Estimates, from a fitted model

Columns: ML-estimated average volume per atom [Å³]; ML-estimated Debye characteristic temperature [K]; ML-estimated enthalpy of formation [eV/atom]; ML-estimated bulk modulus [GPa]
BrF2H5I11 (space group P-1, No. 2) | 29.8 114 -0.29 10.4
SnH7C2Br3N2 | 15.31 185 -0.41 12.0
Al3BrO4 | 12.46 589 -3.14 118
CsV3S2O12 | 14.04 363 -2.12 38.3
CuAs0.56Sn1.44S4 | 21.2 257 -0.42 43.1
YZrF7 | 14.99 388 -4.18 52
Ag3Al3F5O9Sn4 | 13.83 300 -2.24 63
B9BaN | 9.63 825 -0.47 163
Ca2MnMoSe6 | 24.8 211 -1.17 42.1
CdGe3O9Rb4 | 17.65 277 -1.95 49.8
CdF7NaNi2 (space group Fd-3m, No. 227) | 12.23 378 -2.41 83
GaCuPtS4 | 18.48 294 -0.58 78
BaLiInCoF9 | 13.23 308 -3.01 48.5
Cl9H23N8Sb2 | 12.64 247 -0.48 13.7
KBiMo2O8 | 14.93 268 -1.92 49.0
KSi2Au3 | 20.9 202 -0.23 71
CeFe2Si2 | 16.06 398 -0.60 115
BiF6LiRb2 | 16.54 254 -2.75 36.0
Cd6Ge3Pr2 (space group P-62m, No. 189) | 22.6 250 -0.41 68
GdIrSi3 | 17.03 357 -0.82 136
AsGdSe | 22.7 275 -1.58 83
La2MoH6SeBr3O (space group P21/c) | 17.98 206 -1.26 28.3
Ca3B2IrO8 | 11.27 425 -2.68 109
K0.96Rb0.04ICl4 | 31.3 135 -1.00 11.1
Cl4CuNa4O2Rb2 | 21.8 243 -1.84 26.2
AsCs3Se10ZnZr3 | 30.2 175 -1.32 24.7
Cl4OTc | 24.7 151 -0.86 9.8
CoDyGe2O7 | 12.11 442 -2.32 134
ZrH14C6N2O2F4 | 9.36 305 -0.84 14.6
Ba2F10H2OV2 | 13.03 313 -3.18 47.4
LuPb | 26.7 174 -0.55 61
Bi2O9Se2 (space group P-1, No. 2) | 14.12 277 -1.02 60